Estimated by a model fitted to DFT

ML-predicted r2SCAN+rVV10 predicts that an actinium(110)/iron(110) junction has a work of separation of 2.5 J/m². ML-predicted r2SCAN+rVV10 gives a potassium tantalate (110)/BaCu2Se2(100) junction a work of separation of 1.2 J/m². ML-predicted r2SCAN+rVV10 predicts that a nickel nitride (11-21)/titanium carbide (100) junction has a work of separation of 2.9 J/m². ML-predicted r2SCAN+rVV10 predicts that Pm-3m HoTl(110) on Pm-3n Nb3Te(110) has a work of separation of 3.2 J/m².